Estimates, from a fitted model

compound | ML-estimated formation enthalpy [eV/atom]
K4O5Pd2Zn: -1.36
CrPd4 [I4/m]: -0.10
S9Sb8: -0.28
H3KZn: -0.24
F6Rb2Te: -2.57
Nb2Ni3: -0.24
Al3Ga [Pm-3m]: -0.04
SeH2: -0.06
Cl4K2Te: -1.51
AsGa2HO5: -1.78
C4Nb5O22Rb7: -2.36
K1.88Ba0.12Se: -1.37
CuH6SeO7: -0.96
As3B4Ca6Fe3O24: -2.53
Br19Gd3Rb10: -2.11
AsBe2HO5: -2.16
CCa4Ge: -0.47
neodymium pyrogermanate (Nd2Ge2O7): -2.90
Eu0.1Sr0.9S: -2.46
C2W3 [Pnma, #62]: -0.09
I6Rb2Se: -0.72
Fe2Ge2O7: -1.80
Ta2.33Sb1.67: -0.22
Ge2Be: 0.00